At the ML-DFT (r2SCAN) level, neutral Va_N in Zr15WO6N18 [#2] (at the N-rich extreme) shows an energy of formation of 2.32 eV.

According to ML-r2SCAN+rVV10, neutral Va_Tm in Nd4HgTm3S8 [#166] (at the Tm-rich extreme) has an energy of formation of 2.63 eV.

According to ML-DFT (r2SCAN), neutral Va_In in YZn2In2 [#139] (at the In-rich extreme) has an energy of formation of 0.96 eV.

At the ML-DFT (r2SCAN) level, a neutral Ge vacancy in ZnGeSb2 [I-42d] (Ge-rich) shows an energy of formation of 1.26 eV.

At the ML-DFT (r2SCAN) level, neutral Va_N in ScTi4N4 [#87] (at the N-rich extreme) shows an energy of formation of 3.99 eV.

At the ML-r2SCAN+U level, a neutral Ca vacancy in Ca14Ti7Co8IrO45 [Cc] (Ca-rich) shows an energy of formation of 8.06 eV.

At the ML-DFT (r2SCAN) level, a neutral O vacancy in Y2Ru2O7 [Fd-3m] (O-rich) shows an energy of formation of 4.09 eV.

According to ML-DFT (r2SCAN), neutral Va_Li in YLiSi [#189] (at the Li-rich extreme) has an energy of formation of 1.51 eV.

At the ML-DFT (r2SCAN) level, a neutral Ge vacancy in Ni3Ge [Pm-3m] (Ge-rich) shows an energy of formation of 2.91 eV.

According to ML-DFT (r2SCAN), neutral Va_Cu in PdCuAl2 [#123] (at the Cu-rich extreme) has an energy of formation of 0.33 eV.

According to ML-r2SCAN+rVV10, a neutral S vacancy in Sc5Sb3S [P63/mcm] (S-rich) has an energy of formation of 3.85 eV.

According to ML-DFT (r2SCAN), a neutral O vacancy in BiTlO3 [Pnma] (O-rich) has an energy of formation of 1.61 eV.

According to ML-DFT (r2SCAN), a neutral Cu vacancy in Cu3SbTe4 [P-43m] (Cu-rich) has an energy of formation of 0.32 eV.

According to ML-DFT (r2SCAN), neutral Va_Ba in BaAs2O6 [#55] (at the Ba-rich extreme) has an energy of formation of 11.69 eV.

According to ML-DFT (r2SCAN), neutral Va_N in Hf2N2S [#71] (at the N-rich extreme) has an energy of formation of 4.47 eV.

According to ML-DFT (r2SCAN), a neutral Li vacancy in Li6InN3 [Pnma] (Li-rich) has an energy of formation of 2.00 eV.